Machine-learning estimates, not calculations

Formula & Method & Remark & Interfacial work of separation [J/m2] \\
\hline
chalcopyrite magnesium germanium phosphide (110)/orthorhombic bismuth metasilicate (110) junction & ML-estimated r2SCAN+rVV10 & - & 1.44 \\
hexagonal Ta$_5$N$_6$(10-10)/ZrSi2-type hafnium digermanide (010) junction & ML-estimated r2SCAN+rVV10 & - & 3.8 \\
Pm-3m ThRh3(111) on I-42d SiO2(101) & ML-estimated r2SCAN+rVV10 & this method failed a lab check: work of separation & 2.45 \\
F-43m BeTe(110) on I-42d CuBSe2(101) & ML-estimated r2SCAN+rVV10 & - & 0.68 \\